Rough figures, taken from calculations and perturbed at random

At the approximate HSE06 hybrid DFT level, interstitial N in wurtzite AlN (P63mc) shows a transition level above valence band (-1/-3) of 4.76 eV. At the approximate HSE06 hybrid DFT level, a pair made of a substitutional Sn impurity at the Si site and a substitutional Zr impurity at the Si site in quartz (silicon(IV) oxide) (P3$_2$21) shows a binding energy (positive if they attract) (between neutral defects) of 0.08 eV.